{"formula": "Ga2NiBiN", "sg": "Pmmm, No. 47", "xc": "ML-r2SCAN+rVV10", "lowest plasmon frequency [eV]": 15.0}
{"formula": "film of LaRh(001) on CuGaO2(11-20)", "xc": "ML-r2SCAN+rVV10 with HSE06 band edges", "remark": "this method failed a lab check", "p-type SBH [eV]": 1.78}
{"formula": "CeZn4", "sg": "I4/mmm, No. 139", "xc": "ML-r²SCAN", "13 component of the elastic stiffness tensor in Voigt notation [GPa]": 63}
{"formula": "Li6O(NbO4)Br", "sg": "P2_12_12, No. 18", "xc": "ML-r²SCAN", "11 component of the elastic stiffness tensor in Voigt notation [GPa]": 110}
{"formula": "Pt7Mg", "sg": "Fm-3m", "xc": "ML-r²SCAN", "Debye characteristic temperature from the first moment of the phonon spectrum [K]": 257}
{"formula": "CeB9Os6Ru2", "sg": "P1, No. 1", "xc": "ML-r²SCAN", "real dielectric function ε1(633 nm)": 12.9}
{"formula": "VCo2Pd3F15", "sg": "C2/m, No. 12", "xc": "ML-r2SCAN+U", "Debye characteristic temperature from the first moment of the phonon spectrum [K]": 533}
{"formula": "Mn16Zn3B7Pt4", "sg": "P3m1, No. 156", "xc": "ML-r²SCAN", "modulus of elasticity [GPa]": 214}
{"formula": "TbBSe3", "sg": "Pna2_1, No. 33", "xc": "ML-r²SCAN", "electron Fröhlich coupling constant": 2.14}
{"formula": "In3Ga2Fe6Si", "sg": "R3m, No. 160", "xc": "ML-r²SCAN", "ε″ (interband, 2 eV)": 19.3}
{"formula": "SrW6N8", "sg": "Fm-3m, No. 225", "xc": "ML-r²SCAN", "total magnetic moment per atom [μB/atom]": 0.000}
{"formula": "Ba3SnTe4", "sg": "P4/mmm, No. 123", "xc": "ML-HSE06", "V/N [Å³/atom]": 41.1}
{"formula": "AgNiTe3", "sg": "I4/m, No. 87", "xc": "ML-r²SCAN", "largest local spin moment inside an integration sphere [Bohr magnetons]": 0.52}
{"formula": "SrCo2P2", "sg": "I4/mmm, No. 139", "xc": "ML-r²SCAN", "R at λ = 633 nm [%]": 44.9}
{"formula": "AgRu2ZnTe4", "sg": "I-42m, No. 121", "xc": "ML-r2SCAN+rVV10", "E_coh (SOC) [eV per atom]": 3.40}
{"formula": "ScNbRh2", "sg": "P4/mmm", "xc": "ML-r²SCAN", "R at λ = 633 nm [%]": 59.6}